Neither calculated nor measured, every value below is a machine-learned model's estimate of what the named method would find. Some random noise has been added.

System: a Cr substitutional on Zn complexed with a Ta substitutional on Ga in ZnGaInO4 (P2/m, #10, ordered arrangement of the alloy atoms); functional: ML-estimated hybrid DFT (HSE06); binding energy (positive if they attract) (between neutral defects): about -0.78 eV.
With exchange and correlation described by ML-estimated hybrid DFT (HSE06), the binding energy Eb (energy cost of separating the pair) for neutral pair from neutral constituents for V_O-Ru_i in bromellite (BeO) is 3.56 eV.
The binding energy of the complex (neutral defects, > 0 is attractive) obtained with ML-estimated hybrid DFT (HSE06) for In on Sc's site next to S on O's site in cubic Sc2O3 (Ia-3) is 1.1 eV.
The predicted binding energy Eb (energy cost of separating the pair) for neutral defects for F on O's site next to interstitial Zr in β-Ga2O3 (C2/m), using ML-estimated hybrid DFT (HSE06), is -0.9 eV.
The ML-estimated hybrid DFT (HSE06) value of the binding energy of the complex for neutral defects (> 0 is attractive) for Si on Zn's site next to interstitial Li in ZnTe (F-43m) is 0.7 eV.
Q: What is the ML-estimated hybrid DFT (HSE06) binding energy E_b (neutral pair from neutral constituents, energy cost of separating the pair) for Bi on Ga's site next to interstitial Pt in zinc-blende GaAs (F-43m)? A: 0.97 eV.
Turning to a complex of a carbon dopant on a magnesium site and hydrogen at an interstitial site (C_Mg–H_i) in magnesium monoxide (MgO) (Fm-3m), the ML-estimated hybrid DFT (HSE06) Eb (neutral defects, positive = bound) amounts to 4.3 eV.
If you need the binding energy E_b for neutral pair from neutral constituents (energy cost of separating the pair) for a vacancy–W defect pair (V_Ga–W_Zn) in IGZO (P2/m, monoclinic, an ordered alloy), ML-estimated hybrid DFT (HSE06) gives 6.0 eV.
The binding energy Eb (neutral pair from neutral constituents, energy released on pairing) that ML-estimated hybrid DFT (HSE06) assigns to a nickel–chromium defect pair (Ni_i–Cr_i) in beta-Ga2O3 is 1.1 eV.
Modelling Ge on In's site next to Sb on In's site in CuAu-I ordered InGaAs2 (P-4m2, an ordered alloy) with ML-estimated hybrid DFT (HSE06), one finds that the binding energy of the complex (neutral defects, positive if bound) is about -0.02 eV.
